Estimated by a model fitted to DFT

| formula | method | remark | work of separation [J/m²] |
|---|---|---|---|
| As(0001) covered by HfRu(110) | estimated r2SCAN+rVV10 | - | 2.16 |
| CoSn2(110) covered by VP(10-10) | estimated r2SCAN+rVV10 | - | 1.9 |
| RbO(011) covered by tetragonal MoO2(101) | estimated r2SCAN+rVV10 | this method failed a lab check: work of separation | 0.57 |
| La2Pd2O5(100) covered by MgAl2C2(0001) | estimated r2SCAN+rVV10 | - | 1.27 |
| Fm-3m Pt(100) on Fm-3m PbS(110) | estimated r2SCAN+rVV10 | this method failed a lab check: work of separation | 1.89 |
| Immm Ti3B4(001) on C2/m AlNbO4(110) | estimated r2SCAN+rVV10 | this method failed a lab check: work of separation | 2.05 |
| P63/mmc V2GaC(0001) on Fm-3m Au(111) | estimated r2SCAN+rVV10 | - | 4.52 |
| P63/mmc Er(10-10) on R-3m B6O(01-12) | estimated r2SCAN+rVV10 | this method failed a lab check: work of separation | 4.04 |
| Zr2InN(0001) covered by Pt(111) | estimated r2SCAN+rVV10 | - | 5.97 |
| K2PtCl6(100) covered by NbTe4(100) | estimated r2SCAN+rVV10 | this method failed a lab check: work of separation | 0.2 |
| YNiSb(110) covered by CuAl(11-2) | estimated r2SCAN+rVV10 | this method failed a lab check: work of separation | 2.36 |
| TiGe2(010) covered by InTe(110) | estimated r2SCAN+rVV10 | - | 1.27 |
| SbI3(10-11) covered by SnO(001) | estimated r2SCAN+rVV10 | - | 0.29 |
| Ta(110) bonded to Co-terminated CoSi(111) | estimated r2SCAN+rVV10 | this method has passed no lab check, and failed one on pairs that react | 4.51 |
| AgGaTe2(101) covered by PdCoO2(0001) | estimated r2SCAN+rVV10 | this method failed a lab check: work of separation | 2.65 |
| Ru(10-11) covered by Cr(100) | estimated r2SCAN+rVV10 | - | 4.63 |
| P6/mmm YCu5(10-10) on Pm-3m Fe4N(110) | estimated r2SCAN+rVV10 | - | 2.88 |
| FeRh(111) covered by α-W(110) | estimated r2SCAN+rVV10 | - | 4.81 |
| Ta(100) covered by NbGa3(101) | estimated r2SCAN+rVV10 | - | 4.13 |
| P6/mmm YCu5(10-10) on P63/mmc Co(10-10) | estimated r2SCAN+rVV10 | - | 3.63 |
| Pnma PtSi(100) on P42/nmc HfO2(101) | estimated r2SCAN+rVV10 | this method failed a lab check: work of separation | 1.85 |
| LaZn(110) covered by V3S(110) | estimated r2SCAN+rVV10 | - | 2.26 |
| KErS2(0001) covered by Ag(111) | estimated r2SCAN+rVV10 | this method failed a lab check: work of separation | 0.3 |
| ZnP2(001) covered by ZrB12(100) | estimated r2SCAN+rVV10 | this method failed a lab check: work of separation | 2.32 |
| NdPt2(110) covered by V2GaC(0001) | estimated r2SCAN+rVV10 | - | 4.07 |
| BaSnO3(110) covered by Na2S(111) | estimated r2SCAN+rVV10 | - | 0.56 |
| P-6m2 NbN(10-12) on P6/mmm SrAg5(0001) | estimated r2SCAN+rVV10 | - | 2.34 |
| Al3Sc(111) bonded to tetragonal zirconia-type HfO2(101) | estimated r2SCAN+rVV10 | this method failed a lab check: a work of adhesion's change between two substrates | 1.3 |
| trigonal La2O3(0001) covered by TlInSe2(110) | estimated r2SCAN+rVV10 | - | 0.52 |
| B(11-20) covered by In2O3(110) | estimated r2SCAN+rVV10 | - | 2.45 |
| HfW2(111) covered by Hf(0001) | estimated r2SCAN+rVV10 | - | 6.35 |
| ZrPtGe(100) covered by SrGa4(112) | estimated r2SCAN+rVV10 | - | 2.57 |